At the ML-r2SCAN level, S at infinite dilution in Zr in P63/mmc, hexagonal shows an impurity solution energy relative to its pure element of -1.31 eV.

According to ML-HSE06, the (1 0 0) ZrAs2O7 surface in Pa-3, cubic (from the bulk band edges) has an IP of 10.60 eV.

According to ML-r2SCAN, Li2AmBr6 in P-31m, trigonal has an E_f of -1.59 eV/atom.

According to ML-r2SCAN+rVV10, glassy Al0.51Ti0.26Si0.23O1.745 (remark: a learned potential made the glass) has a dens. of 3.11 g/cm3.

According to ML-r2SCAN+D4, a neutral Te-site vacancy in TmScTe3 in P21/m, monoclinic (Te-rich) has a ΔE_f of 3.28 eV.

According to ML-r2SCAN+rVV10 with HSE06 band edges, monolayer SnSe on Au(100) (remark: this method failed a lab check) has an n-SBH of 0.85 eV.

According to ML-r2SCAN+rVV10 with HSE06 band edges, Im-3m Ta(110) on Pbcn AlTaO4(010) (remark: this method failed a lab check) has an n-SBH of 0.60 eV.

According to ML-r2SCAN+rVV10, a MgO (100)/RbErS2 (10-11) junction, lattice match 2 (remark: this method failed a lab check) has a work of interfacial separation of 0.22 J/m².

According to ML-r2SCAN, Sr2MgCu4Zn3 in P-4m2 has an E_f of -0.10 eV/atom.

According to ML-r2SCAN, LiKSiPt6 in P312, trigonal has an E_f of -0.43 eV/atom.

At the ML-r2SCAN level, In at infinite dilution in Ta in Pm-3n, cubic shows an impurity solution energy relative to its pure element of 0.00 eV.

At the ML-r2SCAN+rVV10 level, La (001) on top of Hf-terminated SrHfO3 (101) (remark: this method failed a lab check) shows a work of separation (WoS) of 1.69 J/m².

At the ML-r2SCAN level, TiGa2 in Cmmm, orthorhombic shows an E_f of -0.46 eV/atom.

According to ML-r2SCAN+rVV10, KCa12As6P7 in R3m, rhombohedral has an E_f of -1.27 eV/atom.

According to ML-r2SCAN+rVV10, BaPt2Ga in Pmmn, orthorhombic has an estimated energy band gap of 0.00 eV.

According to ML-r2SCAN, a film of LaC2 on Cd2SeTe (110) has an interface energy E_int of -0.83 J/m².